P63/mmc Ru(0001) on I-42d CuInSe2(110) / ML-r2SCAN+rVV10 / interface dipole potential: 0.66 eV
CaTaNbPd2 [I-4m2] / ML-r²SCAN / Pugh ratio (K/G): 3.06
Nb3Y2 [I4/mmm] / ML-r²SCAN / elastic tensor component C44: 28.0 GPa
Sr2GaAlSe5 [Cmc21], Y_Sr center, under the most favorable growth conditions for the defect / ML-r2SCAN+rVV10 with HSE06 band edges (remark: further charges may be stable) / E_f(q = 0, E_F = E_VBM): 1.14 eV
LiNb2C5 [Cmcm] / ML-r²SCAN / vibrational Helmholtz free energy at 200 K: 89.3 meV atom⁻¹
double perovskite Ca2SbCrO6 / ML-r2SCAN+U / E(next same-spin CB) − E(lowest CB): 0.13 eV
Sr14Ca7Y2Ga22SnPd28 [P-4m2] / ML-r²SCAN / Young's modulus: 64 GPa
Ca3La11Te4P3Pt5 [I4/mmm] / ML-r²SCAN / imaginary part of the interband dielectric function at 5 eV: 8.49
TaScAuIn [P4mm] / ML-r²SCAN / square root of the mean-square Fermi velocity: 5.06 ×10⁵ m/s
ordered Na0.875Li0.125LaTe0.25Se1.75(10-17) slab [R-3m] / ML-r²SCAN / isotropic surface stress f (tensile positive): 0.33 N/m
La2Al6Pu3 [P-62m] / ML-r²SCAN / figure of merit ρλ along the optimal transport axis: 33.3 ×10⁻¹⁶ Ω m²
Ca2Au4Al3 [Cmce] / ML-r²SCAN / smallest principal plasma frequency: 3.88 eV
HfVGe2O7 [C2] / ML-r2SCAN+U and HSE06 / largest longitudinal piezoelectric charge coefficient: 3.1 pC/N
Zr2IrSi2 [P4/mbm] / ML-r²SCAN / absorption cross section per unit volume of a small sphere in water from 400 to 700 nm: 9.5 μm²/μm³
Ag5(BCl4)Cl4 [I-4] / ML-r²SCAN / effective mass of holes in the a–b plane: 2.44 mₑ
NiCrO3 [R3m] / ML-r2SCAN+U / absolute DOS spin polarization at E_F: 100.0 %